ML-r2SCAN+rVV10 gives C10H13NBaS in No. 2 an electron band mass of 4.2 m₀.

ML-r2SCAN+rVV10 gives HfSn3H12O2 in No. 8 an electron band mass of 1.05 m₀.